However they are worded, all statements below give machine-learned estimates of the named method's results, not calculations or measurements. Some random noise has been added.

Using ML-estimated HSE06, we find that the defect-pair binding energy (all species neutral, positive for attraction) for Sn occupying one Zn site with H occupying one Se site as its nearest neighbour in zinc-blende ZnSe is about 3.13 eV.
For a pair of adjacent defects in HfZrO4 (Pc) comprising an interstitial H atom and Re substituting for Hf (remark: all defects neutral), the ML-estimated HSE06 defect-pair binding energy is 4.2 eV.
Here the pair dissociation energy (energy needed to split the neutral pair into isolated neutral defects) for zinc-blende CdTe with Na occupying one Cd site sitting right next to a single Si atom replacing Te is given by ML-estimated HSE06 as 0.3 eV.
Entry for a pair of adjacent defects in wurtzite BeO comprising In at a site normally held by Be and the V_O defect: ML-estimated HSE06 pair binding strength (energy by which the neutral pair lies below its separate neutral constituents) = 2.7 eV.
ML-estimated HSE06 predicts the defect binding energy (pair and separate parts all uncharged, positive means bound) for the Au interstitial adjacent to one W atom in place of a host In atom in crystalline InGaZnO4, with Ga and Zn ordered in rows to be -0.6 eV.
In the ML-estimated HSE06 description of a single P atom replacing S directly beside the Ru_Zn substitutional defect in ZnS (F-43m) (remark: all defects neutral), the pairwise binding energy is about 3.7 eV.
Density functional theory with ML-estimated HSE06 puts the defect binding energy (pair and separate parts all uncharged, positive means bound) for substitutional Ge on the Si site next to the Zr-on-Si substitution in Si3N4 (P63/m) at 0.36 eV.
The ML-estimated HSE06 functional places the neutral-state binding energy for vanadium at an interstitial site directly beside a single Ru atom replacing Mo in MoS2 (P63/mmc) at 1.94 eV.
